Surrogate-model predictions for real and hypothetical materials (not first-principles results)

- ZrOS [P213]: ML-r2SCAN ε(0) 17.3
- amorphous Y52Nb42Ti6 oxide: ML-r2SCAN with HSE06's shift (remark: a learned potential made the glass; this method failed a lab check) predicted Tauc bandgap E_g 4.47 eV
- orthorhombic VCs3Te3S [Pnma, orthorhombic], temperature: 300: ML-r2SCAN+rVV10 average lattice thermal conductivity κ_L at 300 K without isotope scattering (Boltzmann transport equation, r2SCAN) 0.261 W/mK
- rhombohedral CaBi2HfO6 (calcium bismuth hafnium oxide) [R3, rhombohedral], N substitutional on O, in the growth regime where the defect forms most readily: ML-r2SCAN with HSE06 band edges (remark: further charges may be stable) formation energy with the Fermi level at midgap 2.82 eV
- orthorhombic Be2SiS2Br4 [Fdd2, orthorhombic], temperature: 300: ML-r2SCAN average lattice thermal conductivity κ_L at 300 K without isotope scattering (Boltzmann transport equation, r2SCAN) 0.80 W/mK
- orthorhombic intermetallic CaTa2Bi [Cmcm, orthorhombic]: ML-r2SCAN rigidity modulus 32.8 GPa
- K2O (110)/SiGe (110) interface: ML-r2SCAN+rVV10 with HSE06 band edges ΔE_v (K2O relative to SiGe) -2.39 eV
- NaLuS2 (10-14) on a Zn2SnO4 (011) [spinel (111)] substrate, lattice match 2: ML-r2SCAN+rVV10 (remark: this method failed a lab check) separation work 1.21 J m⁻²
- monoclinic C23H12OS2 (100) surface [C2, monoclinic]: ML-r2SCAN+rVV10 surface energy 0.09 J m⁻²
- tetragonal Li8N2Se [I4_1md, tetragonal], C substitutional on N, in the growth regime where the defect forms most readily: ML-r2SCAN with HSE06 band edges (remark: further charges may be stable) formation energy with the Fermi level at midgap 2.06 eV
- Li6Ni3SnGe2 [P63mc], (10-10) surface: ML-r2SCAN surface energy 0.79 J m⁻²
- CaSc2Ga6 [P6/mmm]: ML-r2SCAN predicted VBM–CBM gap 0.00 eV
- In [I4/mmm], dilute Mo solute: ML-r2SCAN ΔH_sol (elemental solute reference) 2.15 eV
- amorphous Si86Y14 oxynitride with 26% N: an ML model of a learned potential mass per unit volume 2.89 g/cc
- tetragonal Cu2Gd2O2SeS (001) surface [P4mm, tetragonal], from the bulk band edges: ML-r2SCAN ionization potential (IP) 5.13 eV
- trigonal Ca3Y2WO9 (calcium yttrium tungsten oxide) [P-3m1, trigonal]: ML-r2SCAN electron effective mass m* 1.57 m_0
- trigonal intermetallic Sc3Pd4In2 [P-3m1, trigonal]: ML-PBEsol electron-phonon resistivity at 300 K 80 μΩ cm
- BaAu2S4 [I41/a], (001) surface, from the bulk band edges: ML-HSE06 ionization potential (IP) 6.09 eV
- tetragonal TlS2 (thallium sulfide) [I-42d, tetragonal]: ML-r2SCAN+rVV10 electron effective mass m* 0.67 m_0
- monoclinic AlGeTe3 [Pc, monoclinic]: ML-r2SCAN+D4 rigidity modulus 12.2 GPa
- Nb(110) on Ta2O5(100) (B-type pentoxide structure): ML-r2SCAN+rVV10 with HSE06 band edges electron Schottky barrier 0.85 eV
- Na (110) on M′-fergusonite-type YTaO4 (010): ML-r2SCAN+rVV10 with HSE06 band edges electron Schottky barrier 0.49 eV
- tetragonal NaZn2GaO4 (sodium zinc gallium oxide) [I-42m, tetragonal]: ML-HSE06 electronic contribution to the dielectric constant 3.30
- Ba (110) on rhombohedral oxyfluoride-type YOF (0001): ML-r2SCAN+rVV10 with HSE06 band edges electron Schottky barrier 0.95 eV
- monoclinic Y3Nb3HgSe6 (yttrium niobium mercury selenide) [Cm, monoclinic], (001) slab: ML-r2SCAN meta-GGA (r2SCAN) adsorption energy for *F -1.88 eV
- orthorhombic LiSnTe (lithium tin telluride) [Pmm2, orthorhombic]: ML-HSE06 predicted VBM–CBM gap 0.00 eV
- tetragonal ordered AgIn0.5Ga0.5Se2 [I-4, tetragonal], Mg substitutional on Ga, in the growth regime where the defect forms most readily: ML-r2SCAN+rVV10 with HSE06 band edges (remark: further charges may be stable) formation energy with the Fermi level at midgap 0.42 eV
- amorphous Ca0.58W0.27Pt0.1Hf0.05 alloy: ML-r2SCAN (remark: a learned potential made the glass) density (d) 5.31 g/cc
- orthorhombic Ba2InNb3O10 (barium indium niobium oxide) [Amm2, orthorhombic]: ML-r2SCAN rigidity modulus 47.9 GPa
- tetragonal GeS2 [P4_2/m, tetragonal]: ML-HSE06+D3 ε(0) 5.78
- tetragonal VAs2O9 [I4_1md, tetragonal]: ML-HSE06 electronic contribution to the dielectric constant 3.71
- trigonal Pt2InSe3 (platinum indium selenide) [P-3m1, trigonal]: ML-r2SCAN predicted VBM–CBM gap 0.00 eV